Within ML-r2SCAN, Cs$_{3}$Ge$_{2}$H$_{3}$W$_{3}$O$_{16}$ in P4mm, no. 99 is found to have a shear modulus μ of 33.1 GPa.
Ba3(PO4)2 in R-3m was studied in ML-r2SCAN+rVV10, where its shear modulus μ equals 42.1 GPa.
Al$_{4}$CuLa$_{5}$ in Imm2, no. 44 was studied in ML-r2SCAN, where its shear modulus μ equals 24.6 GPa.
TiNi$_{24}$Sr$_{23}$O$_{72}$ in P1, no. 1 was studied in ML-r2SCAN+U, where its shear modulus μ equals 41.4 GPa.
PdFe$_{2}$W in P4/mmm, no. 123 was studied in ML-r2SCAN, where its shear modulus μ equals 97 GPa.
Within ML-r2SCAN+rVV10, SnBaAg$_{2}$Se$_{4}$ in I-42m, no. 121 is found to have a shear modulus μ of 14.7 GPa.
Fe$_{2}$GdTbN$_{4}$ in P4/nmm, no. 129 was studied in ML-r2SCAN, where its shear modulus μ equals 86 GPa.
GaPd$_{6}$Sr$_{2}$ in C2/m, no. 12 was studied in ML-r2SCAN, where its shear modulus μ equals 33.3 GPa.
Within ML-r2SCAN+rVV10, KLi5Se3 in Imm2 is found to have a shear modulus μ of 19.9 GPa.
Within ML-r2SCAN, MnP$_{4}$O$_{11}$ in P2$_{1}$/c, no. 14 is found to have a shear modulus μ of 23.2 GPa.
SrNa$_{4}$I$_{3}$Cl$_{3}$ in P2$_{1}$/c, no. 14 was studied in ML-r2SCAN+rVV10, where its shear modulus μ equals 9.8 GPa.
Within ML-r2SCAN+rVV10, PtAg$_{2}$Rb$_{2}$Te$_{3}$ in P2$_{1}$/m, no. 11 is found to have a shear modulus μ of 11.8 GPa.
Within ML-r2SCAN, Zn$_{2}$YNaS$_{4}$ in P-3m1, no. 164 is found to have a shear modulus μ of 29.0 GPa.
Within ML-r2SCAN, BaCa7Mg5 in Imm2 is found to have a shear modulus μ of 10.7 GPa.
HgNi2F6 in P1 was studied in ML-r2SCAN+rVV10, where its shear modulus μ equals 28.5 GPa.
Sn$_{3}$Li$_{12}$Mn in P4/mmm, no. 123 was studied in ML-r2SCAN, where its shear modulus μ equals 24.8 GPa.
Zn3Ag6SnGe4Se14 in Pmma was studied in ML-r2SCAN, where its shear modulus μ equals 16.1 GPa.
Within ML-r2SCAN, TiHf$_{3}$Cs$_{4}$S$_{11}$ in P2$_{1}$/m, no. 11 is found to have a shear modulus μ of 14.6 GPa.
Within ML-PBEsol, Cu$_{7}$Ni$_{3}$Ge$_{2}$ in P2$_{1}$/c, no. 14 is found to have a shear modulus μ of 54 GPa.
Within ML-r2SCAN, Yb$_{5}$Mn$_{10}$Ge$_{6}$Ir$_{4}$ in P4/mnc, no. 128 is found to have a shear modulus μ of 59 GPa.
Within ML-r2SCAN, La3Lu4Ga2Pd3Au in C2/m is found to have a shear modulus μ of 24.1 GPa.
SrMg2Sn2Ga2 in R-3m was studied in ML-r2SCAN, where its shear modulus μ equals 28.6 GPa.
Al5Ge7O14 in C2221 was studied in ML-r2SCAN, where its shear modulus μ equals 48.9 GPa.
Within ML-r2SCAN+rVV10, GaBiO$_{3}$ in Pnma, no. 62 is found to have a shear modulus μ of 81 GPa.
Ba2NiPtGa6 in R-3m was studied in ML-r2SCAN, where its shear modulus μ equals 37.0 GPa.
Within ML-r2SCAN, Rh$_{3}$Ti$_{2}$Sc$_{3}$F$_{26}$ in C2/m, no. 12 is found to have a shear modulus μ of 35.6 GPa.
Within ML-r2SCAN, Ga$_{3}$AuCa in I-4m2, no. 119 is found to have a shear modulus μ of 30.2 GPa.
Within ML-r2SCAN, UTa$_{2}$CN$_{2}$ in Amm2, no. 38 is found to have a shear modulus μ of 168 GPa.
Within ML-r2SCAN+U, Cu$_{3}$V$_{2}$F$_{12}$·12H$_{2}$O in P-1, no. 2 is found to have a shear modulus μ of 15.3 GPa.
Within ML-r2SCAN, RhSr$_{3}$C$_{4}$ in C2/m, no. 12 is found to have a shear modulus μ of 22.8 GPa.
Within ML-r2SCAN, Mn$_{4}$C in Pm-3m, no. 221 is found to have a shear modulus μ of 91 GPa.
PdCs$_{2}$TeO$_{6}$ in P-3m1, no. 164 was studied in ML-r2SCAN, where its shear modulus μ equals 17.7 GPa.